Estimated by a model fitted to DFT

Compound	Case	Functional	Remark	Result
tetragonal rutile SnO2	Be-P pair (Be_{Sn}–P_{O})	ML-predicted HSE06	-	pair binding energy (isolated defects minus complex) for EF = Ev + Eg/2 5.24 eV
zinc blende ZnSe	Sn-Ni pair (Sn_{Zn}–Ni_{i})	ML-estimated HSE06	shallow levels aren't counted	transition level ε(0/2+) measured down from the CBM 0.91 eV